According to ML-r²SCAN+rVV10, P-3m1 CaMg2As2 (0001) on a Fm-3m Co (111) substrate, coincidence cell 3 (remark: this method failed a lab check) has a work of separation of 1.85 J/m². At the ML-r²SCAN+rVV10 level, P63/mmc Zr (0001) on an I-42m Cu2CdGeTe4 (001) substrate (remark: this method failed a lab check) shows a work of separation of 2.51 J/m².